Estimates, from a fitted model

Columns: ML-estimated shear modulus [GPa]; ML-estimated Debye temperature Θ_D [kelvin]; ML-estimated highest optical phonon frequency [cm⁻¹]; ML-estimated volume per atom [Å³]
tetragonal GaAs$_2$ [I4/mmm, #139] = 34.2 283 290 22
Ca$_3$Mn$_{0.82}$Ru$_{1.18}$O$_7$ = 64 472 720 11.9
Zr3SiC2 = 123 595 610 14.8
hexagonal Zr$_6$AlSiN$_4$ [P6$_3$/mmc, #194] = 110 515 550 14.4
Zr2N2O = 100 548 720 12.3
Na$_3$Ba$_2$BiO$_6$ = 36.4 322 550 15.6
NaFe$_3$O$_5$ = 58 525 700 10.8
ZrZnBi2Ni2 [F-43m] = 44.0 249 230 19.6
cubic Si$_{10.1}$Ba$_{0.92}$Pd$_4$Sb$_{1.9}$ [Im$\bar{3}$, #204] = 44.7 347 410 18.3
CuCdInS$_3$ = 21.8 241 340 22
Ti$_{0.9}$Al$_{0.1}$ = 51 428 300 17.3
Gd$_2$BaAl$_2$O$_7$ = 94 506 740 12.3
Ti$_2$MnRu = 88 458 300 14.1
cubic Zr$_{0.25}$Ti$_{0.75}$C$_{0.98}$ [Fm$\bar{3}$m, #225] = 179 839 650 11.2
NdFe2.9Ga9.1 = 58 334 290 16.0
Ba$_{0.92}$Ni$_4$Sb$_{8.58}$Sn$_{3.42}$ = 43.0 263 210 23
Ca$_3$Nd$_6$Al$_6$Mo$_2$O$_{27}$ = 69 499 870 12.4
Rb$_2$YCl$_5$ = 8.0 177 280 32
cubic V$_{0.95}$P$_{0.05}$O$_{0.967}$ [Fm$\bar{3}$m, #225] = 97 609 510 9.5
SrRbAs = 11.1 176 150 37
Sr$_{0.95}$Ba$_{0.05}$O = 56 410 300 17.3
YErSe$_3$ = 29.6 235 220 26
Zr$_5$Ru$_2$Sb$_4$ = 65 299 260 20
Ti$_{0.47}$ZrHf$_{0.47}$ = 34.2 226 200 22
Mg$_3$Al$_2$P$_2$O$_{11}$ = 62 669 1200 11.1
V$_2$CuGa = 72 419 280 13.4
Ba$_{0.92}$Ni$_4$Sb$_{3.5}$Sn$_{8.5}$ = 39.8 259 210 23
Sr$_{19}$Ta$_3$Ge$_2$N$_{19}$ = 38.3 337 740 18.9
FeF$_{2.8}$Cl$_{0.2}$ = 28.4 361 650 13.6
NiPN$_2$ = 100 613 1100 10.1
Dy1.8La0.2CaGa2O7 [I4/mmm] = 76 490 730 12.2
BeGd$_2$O$_4$ = 64 411 860 12.7